Crystal; Symmetry; System; Method; Remark; Result
Zn₅Hg₅Se₂S₄O₄; Amm2, No. 38; -; ML-r2SCAN+rVV10; -; estimated band gap E_g 0.16 eV
Rb2TcBr4F2; I4/mmm; -; ML-r2SCAN+rVV10; -; CBM effective mass 16.0 m₀
zircon-structured ZrSiO₄ (101) with an Y (0001) overlayer; -; -; ML-r2SCAN+rVV10; this method failed a lab check; interfacial work of separation 2.04 J m⁻²
nickel bismuth molybdenum oxide NiBi₅MoO₁₂; C2, No. 5; (001) slab, from the bulk band edges; ML-hybrid DFT (HSE06); -; ionisation energy 5.87 eV
potassium gallium selenide KGa₃Se₂; P3̄m1, No. 164; (0001) slab; ML-r2SCAN+rVV10; -; ionisation energy 2.36 eV
Sr2CoSnO6; P4/mmm; -; ML-r2SCAN+U+rVV10; -; direction-averaged coefficient of linear thermal expansion (CLTE) at 300 K 13.1 ppm/°C
Ti3GaC; Cmcm; -; ML-DFT (r2SCAN); -; resistivity ρ at 300 K 33.9 uOhm cm
Co₂FeIn intermetallic; Fm3̄m, No. 225; (311) slab; ML-RPBE; -; adsorption energy of atomic sulfur at the GGA-RPBE level -2.07 eV